Within ML-r²SCAN, ruthenium disulphide (RuS2) [Pa-3, No. 205] is found to have a K of 180 GPa.

Ba7Ti2Nb4O21 [R-3m] (at 300 K) was studied in ML-r²SCAN, where its κ-weighted median phonon speed equals 2.77 km s⁻¹.

Within ML-r²SCAN+rVV10, Nb3PoIBr6 [P-6c2, No. 188] is found to have a valence-band hole effective mass within the ab plane of 11.0 m_0.

Pd2AgZn5 [I4/mmm] was studied in ML-r²SCAN, where its interband contribution to ε_2 at 1 eV equals 14.8.